Surrogate-model predictions

4H-SiC (P6_3mc, #186), Ni-F pair (Ni_{i}–F_{i})
functional: ML-HSE06
binding energy Eb (energy released on pairing) for neutral pair from neutral constituents: 2.12 eV

alpha-Al2O3 (R-3c, #167), N-Nb pair (N_{i}–Nb_{Al})
functional: ML-predicted HSE06
binding energy Eb (energy released on pairing) for Nb_{Al} (q = 0) + N_{i} (q = -1) → (Nb_{Al}–N_{i}) (q = -1): 1 eV

ZrSiO4 (I4_1/amd, #141), Mo-Ga pair (MoZr–GaZr)
functional: ML-HSE06
binding energy Eb (energy released on pairing) for neutral pair from neutral constituents: 3.24 eV

wurtzite GaN (P63mc), C on N's site next to Nb on Ga's site
functional: ML-HSE06
binding energy Eb (energy released on pairing) for C_{N} (q = -1) + Nb_{Ga} (q = +1) → (C_{N}–Nb_{Ga}) (q = 0): 0.81 eV